A fitted model's guesses

Calculations on a-Al16.9Si13.8Sr5.4Sc2.3O61.7 with ML-r2SCAN (remark: a learned potential made the glass) yield a formation energy per atom (ΔEf) of -3.1 eV atom⁻¹.
Calculations on Li5MgIn2 (space group P42/mcm, no. 132) with ML-r2SCAN yield a predicted electronic band gap of 0.0 eV.
Calculations on the NiSi2(111)/single-layer α-In2Se3 (tetrahedral In down) junction with ML-r2SCAN+rVV10 with HSE06 band edges (remark: this method failed a lab check) yield a barrier height ΦBn of 0.5 eV.
With ML-r2SCAN, we obtain for amorphous Co54Ni7Zr25Y14 (remark: a learned potential made the glass) a volumetric mass density of 7.3 g/cm³.
Calculations on a neutral O vacancy in Cd2TiSiO6 (space group P21/c) (O-rich) with ML-r2SCAN yield a formation energy E_f of 4.7 eV.
Calculations on Sb on Ge's site in Sn3GeO5 (space group P21) with an ML model of the study of a defect (r2SCAN, against HSE06's band edges) (remark: further charges may be stable) yield a defect formation energy for a midgap Fermi level, minimized over the allowed atomic chemical potentials of 1.2 eV.
With ML-r2SCAN, we obtain for In3ClF2 (space group P213) (remark: without LO-TO splitting) a top zone-centre optical mode of 304 cm^-1.
Calculations on Pd3PtGa4 (space group R3, no. 146) with ML-r2SCAN yield a formation energy of -0.7 eV atom⁻¹.
With ML-HSE06 with spin–orbit coupling, we obtain for GaAs0.8125P0.1875/In0.1875Ga0.8125As (substrate: GaAs(001)) (remark: this method failed a lab check) a CBM of In0.1875Ga0.8125As relative to GaAs0.8125P0.1875 of -0.3 eV.
Calculations on Li3Ga3Co14C2O30 (space group P2, no. 3) with ML-HSE06 yield a predicted electronic band gap of 2.2 eV.
Calculations on amorphous Si68Ti19Sc7Al6 oxide with ML-HSE06 (remark: a learned potential made the glass) yield a predicted gap with tail states of 4.7 eV.
Calculations on YTaPtIrSb2 (space group I212121, no. 24) with ML-r2SCAN yield a predicted electronic band gap of 0.6 eV.
With ML-HSE06 with spin–orbit coupling, we obtain for Al0.9375Ga0.0625Sb/In0.3125Al0.6875Sb on GaAs(110) (remark: this method failed a lab check) a CBM of In0.3125Al0.6875Sb relative to Al0.9375Ga0.0625Sb of 0.0 eV.
With ML-PBEsol, we obtain for MgZr4C5 (space group I4/m) a bulk resistivity at room temperature of 18 uOhm cm.
With ML-r2SCAN, we obtain for CaF2 (110) (space group P42/mnm, no. 136) an E_surf of 0.6 J/m^2.
With ML-HSE06, we obtain for amorphous Al53La27Ta13Si7 oxide (remark: a learned potential made the glass) a predicted gap with tail states of 5.4 eV.
Calculations on the NiSi2(111)/single-layer antimonene junction with ML-r2SCAN+rVV10 with HSE06 band edges (remark: this method failed a lab check) yield a barrier height ΦBn of 0.9 eV.
Calculations on the Pd(111)/single-layer Bi2Te3 junction with ML-r2SCAN+rVV10 yield a rigid work of separation of 1.9 J/m^2.
Calculations on Ag2PoBr4 (22-1) (space group C2/m, no. 12) with ML-r2SCAN+rVV10 yield an E_surf of 0.2 J/m^2.
With ML-r2SCAN+U, we obtain for AlCrS3 (01-12) (space group R-3, no. 148) an E_vac − E_VBM of 6.2 eV.
Calculations on a-SbTeSeS (atomic ratio Sb:Te:Se:S = 8:60:10:22) with ML-r2SCAN with HSE06's shift (remark: a learned potential made the glass; this method failed a lab check) yield a predicted optical gap E_opt from Tauc extrapolation of 0.6 eV.
Calculations on La4Ti3O12 (space group R-3, no. 148) (for T = 300 K) with ML-r2SCAN yield a phonon thermal conductivity of the isotopically pure crystal of 2.8 W/m-K.
With ML-HSE06 with spin–orbit coupling, we obtain for Al0.375Ga0.625Sb/CdS0.25Se0.6875Te0.0625 (substrate: ZnTe(001)) (remark: this method failed a lab check) a VBM of Al0.375Ga0.625Sb relative to CdS0.25Se0.6875Te0.0625 of 1.3 eV.
Calculations on Sr10As2Se7 (space group C2/m, no. 12) with ML-r2SCAN, quasi-harmonic to first order yield an αV/3 at 300 K (r2SCAN) of 14 ppm/°C.